Estimated by a model fitted to DFT

| formula | space group | system | method | result |
|---|---|---|---|---|
| ZnTe | - | Fe interstitial carrying total charge +3, zinc-blende | surrogate HSE06 | activation energy for migration 0.82 eV |
| AlAs | - | diffusing He interstitials in the 0 charge state, zinc-blende | ML-r2SCAN | migration barrier 0.85 eV |
| Si2N2O | Cmc21 | interstitial Sn atoms carrying total charge 0, orthorhombic | estimated r2SCAN | rate-limiting migration barrier 0.9 eV |
| GaAs | - | Bi_int in the -1 charge state, zinc-blende | estimated r2SCAN | kinetic barrier to long-range diffusion 1.03 eV |
| In2O3 | - | Ga(In) diffusing via V(In) in charge state -3, bixbyite | surrogate r2SCAN | migration energy 2.09 eV |
| wurtzite ZnO | - | Ge_Zn-V_Zn pair, q = 0 | ML-predicted r2SCAN | migration enthalpy 1.65 eV |
| LiTaO3 | - | As_i in the +3 charge state, rhombohedral | surrogate r2SCAN | migration barrier 1.72 eV |
| GaN | P63mc | As migration by the interstitial mechanism, wurtzite, charge +1 | estimated HSE06 | diffusion barrier 1.08 eV |
| CaF2 | - | interstitial Pt carrying total charge 0, fluorite-type | ML-predicted r2SCAN | migration enthalpy 1.09 eV |
| zinc-blende GaP | - | Ga-site B with an adjacent Ga vacancy in charge state -3 | surrogate r2SCAN | energy barrier for diffusion (excluding formation) 2.36 eV |
| Y2O3 | Ia-3 | vanadium interstitial migration, bixbyite, +1 charge state | ML-predicted DFT-HSE06 | migration barrier 1.72 eV |
| Ge | - | interstitial Cl in the -1 charge state, diamond-cubic | ML-r2SCAN | kinetic barrier to long-range diffusion 1.16 eV |